Estimated by a model fitted to DFT

Formula  Case  Functional  Remark  (3-/-) thermodynamic transition level above the valence band edge [eV]
baddeleyite (ZrO2)  P atom occupying a Zr lattice site paired with a Hf atom occupying a Zr lattice site  ML-estimated HSE06  shallow levels aren't counted  4.89